Machine-learning estimates, not calculations

According to surrogate r²SCAN+rVV10, Immm V3B4(110) on P63mc BeO(10-10) (remark: this method failed a lab check: work of separation) has a work per unit area to separate the interface into two free surfaces of 1.24 J/m^2.
According to surrogate r²SCAN+rVV10, MgB<sub>9</sub>N(0001) (R-3m) covered by Ir(111) (Fm-3m) (remark: this method failed a lab check: work of separation) has a work per unit area to separate the interface into two free surfaces of 5.21 J/m^2.
According to surrogate r²SCAN+rVV10, NiAs(10-11) (P6<sub>3</sub>/mmc) covered by ThNi<sub>2</sub>(0001) (P6/mmm) has a work per unit area to separate the interface into two free surfaces of 3.41 J/m^2.
According to surrogate r²SCAN+rVV10, BaTiF<sub>6</sub>(11-20) (R-3m) covered by VTc(110) (Pm-3m) (remark: this method failed a lab check: work of separation) has a work per unit area to separate the interface into two free surfaces of 0.66 J/m^2.
At the surrogate r²SCAN+rVV10 level, Cs<sub>2</sub>S<sub>3</sub>(010) (Cmc2<sub>1</sub>) covered by ZrTe(10-10) (P-6m2) (remark: this method failed a lab check: work of separation) shows a work per unit area to separate the interface into two free surfaces of 0.29 J/m^2.
At the surrogate r²SCAN+rVV10 level, Al(110) (Fm-3m) covered by Bi<sub>4</sub>Se<sub>3</sub>(0001) (R-3m) shows a work per unit area to separate the interface into two free surfaces of 0.63 J/m^2.
According to surrogate r²SCAN+rVV10, MgCl<sub>2</sub>(0001) (P-3m1) covered by TaB<sub>2</sub>(0001) (P6/mmm) (remark: this method failed a lab check: work of separation) has a work per unit area to separate the interface into two free surfaces of 0.25 J/m^2.
According to surrogate r²SCAN+rVV10, MoB(001) (I4<sub>1</sub>/amd) covered by LiPb(11-20) (R-3m) has a work per unit area to separate the interface into two free surfaces of 1.88 J/m^2.
At the surrogate r²SCAN+rVV10 level, Co<sub>2</sub>Si(001) (Pnma) covered by Nb<sub>5</sub>Si<sub>3</sub>(110) (I4/mcm) shows a work per unit area to separate the interface into two free surfaces of 4.43 J/m^2.
At the surrogate r²SCAN+rVV10 level, P63/mmc NbSe2(0001) on Immm K2PtS2(011) (remark: this method failed a lab check: work of separation) shows a work per unit area to separate the interface into two free surfaces of 0.5 J/m^2.
According to surrogate r²SCAN+rVV10, the Al(001)/paratellurite-structured TeO<sub>2</sub>(101) interface (remark: this method failed a lab check: a work of adhesion's change between two substrates) has a reversible work per unit area to separate the interface into two free surfaces of 1.84 J/m^2.
According to surrogate r²SCAN+rVV10, HfW<sub>2</sub>(100) (Fd-3m) covered by AuZn(111) (Pm-3m) has a work per unit area to separate the interface into two free surfaces of 3.96 J/m^2.
According to surrogate r²SCAN+rVV10, YScO<sub>3</sub>(001) (Pnma) covered by Mg<sub>2</sub>Si(110) (Fm-3m) has a work per unit area to separate the interface into two free surfaces of 1.62 J/m^2.
According to surrogate r²SCAN+rVV10, TaRu(101) (P4/mmm) covered by IrO<sub>2</sub>(100) (P4<sub>2</sub>/mnm) has a work per unit area to separate the interface into two free surfaces of 5.13 J/m^2.
At the surrogate r²SCAN+rVV10 level, NdScO<sub>3</sub>(100) (Pnma) covered by ScB<sub>2</sub>(10-11) (P6/mmm) (remark: this method failed a lab check: work of separation) shows a work per unit area to separate the interface into two free surfaces of 1.88 J/m^2.
According to surrogate r²SCAN+rVV10, NbIr<sub>3</sub>(110) (Pm-3m) covered by RhSi(110) (P2<sub>1</sub>3) has a work per unit area to separate the interface into two free surfaces of 4.71 J/m^2.
According to surrogate r²SCAN+rVV10, Ca<sub>2</sub>Sn(001) (Pnma) covered by YCo<sub>5</sub>(10-10) (P6/mmm) (remark: this method failed a lab check: work of separation) has a work per unit area to separate the interface into two free surfaces of 2.64 J/m^2.
At the surrogate r²SCAN+rVV10 level, PtTe<sub>2</sub>(0001) (P-3m1) covered by PtSi(101) (Pnma) shows a work per unit area to separate the interface into two free surfaces of 1.12 J/m^2.
At the surrogate r²SCAN+rVV10 level, Nb(111) (Im-3m) covered by Pt(111) (Fm-3m) shows a work per unit area to separate the interface into two free surfaces of 5.41 J/m^2.
At the surrogate r²SCAN+rVV10 level, ZrSi(010) (Cmcm) covered by RuB<sub>2</sub>(110) (Pmmn) shows a work per unit area to separate the interface into two free surfaces of 3.41 J/m^2.
According to surrogate r²SCAN+rVV10, HoTe(100) (Fm-3m) covered by Ti(10-10) (P6<sub>3</sub>/mmc) has a work per unit area to separate the interface into two free surfaces of 2.19 J/m^2.
According to surrogate r²SCAN+rVV10, Fm-3m Pd(100) on Pm-3m VRh3(110) has a work per unit area to separate the interface into two free surfaces of 4.94 J/m^2.
At the surrogate r²SCAN+rVV10 level, Li<sub>3</sub>As(0001) (P6<sub>3</sub>/mmc) covered by CaAgAs(10-10) (P-62m) shows a work per unit area to separate the interface into two free surfaces of 1.25 J/m^2.
According to surrogate r²SCAN+rVV10, ZnF<sub>2</sub>(110) (P4<sub>2</sub>/mnm) covered by Co<sub>2</sub>FeSi(110) (Fm-3m) (remark: this method failed a lab check: work of separation) has a work per unit area to separate the interface into two free surfaces of 0.78 J/m^2.
According to surrogate r²SCAN+rVV10, La(111) (Fm-3m) covered by Ti<sub>6</sub>Ge<sub>5</sub>(010) (Ibam) has a work per unit area to separate the interface into two free surfaces of 2.64 J/m^2.
According to surrogate r²SCAN+rVV10, I4/mmm In(001) on Cmcm NbB(111) has a work per unit area to separate the interface into two free surfaces of 2.44 J/m^2.
According to surrogate r²SCAN+rVV10, BaAl<sub>2</sub>O<sub>4</sub>(0001) (P6<sub>3</sub>22) covered by TbTe(100) (Fm-3m) (remark: this method failed a lab check: work of separation) has a work per unit area to separate the interface into two free surfaces of 1.04 J/m^2.
At the surrogate r²SCAN+rVV10 level, AgScSe<sub>2</sub>(10-14) (P-3m1) covered by SrTiO<sub>3</sub>(100) (Pm-3m) shows a work per unit area to separate the interface into two free surfaces of 0.98 J/m^2.
At the surrogate r²SCAN+rVV10 level, P63/mmc Ta3AlC2(0001) on R-3m TlSbTe2(0001) (remark: this method failed a lab check: work of separation) shows a work per unit area to separate the interface into two free surfaces of 1.25 J/m^2.
At the surrogate r²SCAN+rVV10 level, ZnTe(100) (F-43m) covered by Cu<sub>3</sub>Au(100) (Pm-3m) (remark: this method failed a lab check: work of separation) shows a work per unit area to separate the interface into two free surfaces of 1.45 J/m^2.
At the surrogate r²SCAN+rVV10 level, Mg<sub>3</sub>Sb<sub>2</sub>(10-11) (P-3m1) covered by YSF(0001) (P6<sub>3</sub>/mmc) shows a work per unit area to separate the interface into two free surfaces of 0.78 J/m^2.
According to surrogate r²SCAN+rVV10, Cmcm CaAg(010) on Fm-3m Mg2Sn(111) (remark: this method failed a lab check: work of separation) has a work per unit area to separate the interface into two free surfaces of 1.1 J/m^2.